Estimates for ideal, clean interfaces

We ran ML-estimated r2SCAN+rVV10 on the δ-Ni2Si (001)/fcc Pd (100) interface and found that its separation work is 4.3 J/m^2.
We ran ML-estimated r2SCAN+rVV10 on the marcasite-type NiSb2 (010)/triclinic HfZrO4 (001) [baddeleyite (001)] interface (remark: this method failed a lab check: work of separation) and found that its separation work is 0.6 J/m^2.
When Fm-3m Co2MnGa(100) on P42/nmc HfO2(001) is calculated with ML-estimated r2SCAN+rVV10 (remark: this method failed a lab check: work of separation), the separation work is 1.72 J/m^2.
When the orthorhombic Pd7Se4 (010)/trigonal CaCd2As2 (10-11) interface is calculated with ML-estimated r2SCAN+rVV10 (remark: this method failed a lab check: work of separation), the separation work is 1.32 J/m^2.
We ran ML-estimated r2SCAN+rVV10 on P63/mmc NiSb(0001) on P-3m1 Ni2In3(0001) and found that its separation work is 2.96 J/m^2.
When P42/mnm SnO2(100) on F-43m BP(100) is calculated with ML-estimated r2SCAN+rVV10, the separation work is 2.62 J/m^2.
We ran ML-estimated r2SCAN+rVV10 on the pyrochlore Bi2Ru2O7 (111)/cubic LiCl (100) interface (remark: this method failed a lab check: work of separation) and found that its separation work is 0.41 J/m^2.
When the cubic LaRh2 (110)/orthorhombic Y3TaO7 (100) interface is calculated with ML-estimated r2SCAN+rVV10 (remark: this method failed a lab check: work of separation), the separation work is 2.38 J/m^2.
When C2/m Zn2V2O7(110) on P2/c LuTaO4(010) is calculated with ML-estimated r2SCAN+rVV10, the separation work is 1.71 J/m^2.
We ran ML-estimated r2SCAN+rVV10 on the hexagonal ZnS (0001)A/rhombohedral KErTe2 (0001) interface and found that its separation work is 0.33 J/m^2.
When the tetragonal CuInSe2 (110)/rhombohedral Bi2Se3 (0001) interface is calculated with ML-estimated r2SCAN+rVV10, the separation work is 0.22 J/m^2.
When the tetragonal SrGa4 (112)/L21 Co2MnSn (100) interface is calculated with ML-estimated r2SCAN+rVV10, the separation work is 3.15 J/m^2.
We ran ML-estimated r2SCAN+rVV10 on the bcc Nb (110)/orthorhombic ScAlN2 (110) [wurtzite (10-10)] interface (remark: this method failed a lab check: work of separation) and found that its separation work is 2.52 J/m^2.
When P4/mmm CoPt(100) on R-3c LaAlO3(11-20) is calculated with ML-estimated r2SCAN+rVV10 (remark: this method failed a lab check: work of separation), the separation work is 1.9 J/m^2.
When the β-WP2 (010)/β-TeO3 (10-11) interface is calculated with ML-estimated r2SCAN+rVV10 (remark: this method failed a lab check: work of separation), the separation work is 3.42 J/m^2.
When the pyrochlore Bi2Ru2O7 (111)/trigonal Hf2N2S (0001) interface is calculated with ML-estimated r2SCAN+rVV10 (remark: this method failed a lab check: work of separation), the separation work is 2.46 J/m^2.
When the monoclinic LaTaO4 (100)/cubic Cu3TaSe4 (110) interface is calculated with ML-estimated r2SCAN+rVV10, the separation work is 0.74 J/m^2.
When the hexagonal Re (0001)/monoclinic Ba2Bi2O5 (100) interface is calculated with ML-estimated r2SCAN+rVV10 (remark: this method failed a lab check: work of separation), the separation work is 1.68 J/m^2.
When the orthorhombic Si2N2O (100)/tetragonal ZnF2 (101) interface is calculated with ML-estimated r2SCAN+rVV10, the separation work is 2.68 J/m^2.
When the TiO2 (101) (I41/amd)/monoclinic PbTi3O7 (100) interface is calculated with ML-estimated r2SCAN+rVV10, the separation work is 1.2 J/m^2.
When Al (001)/MoB (112) (α-MoB structure) is calculated with ML-estimated r2SCAN+rVV10 (remark: this method has passed no lab check, and failed one on pairs that react), the ideal work of separation (W_sep) is 3.15 J/m^2.
When the cubic MgS (100)/cubic MgRh2O4 (100) interface is calculated with ML-estimated r2SCAN+rVV10, the separation work is 1.52 J/m^2.
We ran ML-estimated r2SCAN+rVV10 on the monoclinic Pt5Se4 (001)/tetragonal TiH2 (101) interface and found that its separation work is 1.59 J/m^2.
When the cubic ZrRh3 (100)/CsCl-type NdHg (110) interface is calculated with ML-estimated r2SCAN+rVV10, the separation work is 3.62 J/m^2.